Surrogate-model predictions

ML-predicted r2SCAN+rVV10 predicts that Be(0001) on PtSi(011) (MnP structure) (remark: this method has passed no lab check, and failed one on pairs that react) has a work of interfacial separation per unit area of 2.1 J/m^2.